Surrogate-model predictions

compound & theory & remark & interfacial work of separation [J/m²] \\
\hline
HfSiS(001) grown on ZnIn$_2$Se$_4$(100) & ML-r2SCAN+rVV10 & this method failed a lab check: work of separation & 0.21 \\
MnSb(10$\bar{1}$0) grown on Ca$_2$Al$_2$O$_5$(010) & ML-r2SCAN+rVV10 & this method failed a lab check: work of separation & 0.8 \\
Pd(100) grown on Bi$_2$SiO$_5$(110) & ML-r2SCAN+rVV10 & this method failed a lab check: work of separation & 1.23 \\
Ca(110) grown on RbErO$_2$(10$\bar{1}$4) & ML-r2SCAN+rVV10 & this method failed a lab check: work of separation & 0.87 \\
Ti$_3$AlC(111) grown on YZn(100) & ML-r2SCAN+rVV10 & - & 3.3 \\
Ta$_2$Ni(110) grown on TaN(11$\bar{2}$0) [P$\bar{6}$m2] & ML-r2SCAN+rVV10 & - & 4.78 \\
NbP(001) grown on Pm(0001) & ML-r2SCAN+rVV10 & - & 3.3 \\
I4/mcm Mo5Si3(110) on Pm-3m CoGa(110) & ML-r2SCAN+rVV10 & - & 3.63 \\
Pnnm NiSb2(010) on Cmcm YGe3(001) & ML-r2SCAN+rVV10 & - & 1.3 \\
NbB(111) grown on SrMg$_2$Sb$_2$(10$\bar{1}$1) & ML-r2SCAN+rVV10 & this method failed a lab check: work of separation & 1.71 \\
Fddd TiSi2(010) on Pm-3m FeNi3(111) & ML-r2SCAN+rVV10 & - & 4.15 \\
Hf(0001) grown on InAs(110) & ML-r2SCAN+rVV10 & this method failed a lab check: work of separation & 2.31 \\
NiF$_2$(100) grown on cubic SrZrO$_3$(100) & ML-r2SCAN+rVV10 & - & 1.12 \\
NiAl(110) grown on trigonal SiO$_2$(10$\bar{1}$0) & ML-r2SCAN+rVV10 & this method failed a lab check: work of separation & 2.3 \\
RhSi(100) grown on Ca(110) & ML-r2SCAN+rVV10 & - & 2.25 \\
Nb(110) grown on Co$_2$FeAl(100) & ML-r2SCAN+rVV10 & - & 5.24 \\
CuAl$_2$(211) grown on PdCoO$_2$(0001) & ML-r2SCAN+rVV10 & - & 5.23 \\
Mo$_5$Si$_3$(101) grown on Rb$_2$S(111) & ML-r2SCAN+rVV10 & this method failed a lab check: work of separation & 0.99 \\
W$_2$C(111) grown on Na(110) & ML-r2SCAN+rVV10 & - & 1.54 \\
tetragonal YSi$_2$(103) grown on CoSi$_2$(110) & ML-r2SCAN+rVV10 & - & 2.27 \\
Ru(0001) in contact with Mo$_2$C(110) & ML-r2SCAN+rVV10 & this method has passed no lab check, and failed one on pairs that react & 4.56 \\
I4/m Ga2Te5(101) on R-3m YOF(0001) & ML-r2SCAN+rVV10 & - & 0.22 \\
Tl2PtCl6(111) [Fm-3m]/SrF2(111) [Fm-3m] interface & ML-r2SCAN+rVV10 & - & 0.35 \\
Cu(100) grown on PdSe$_2$(001) & ML-r2SCAN+rVV10 & this method failed a lab check: work of separation & 1.5 \\